Neural-network predictions for possibly hypothetical materials (not calculations):

Within ML-HSE06, amorphous Te22.3Al13.8Mg2.3O49.2N12.3 (remark: a learned potential made the glass) is found to have a predicted band gap including tail states of 3.08 eV.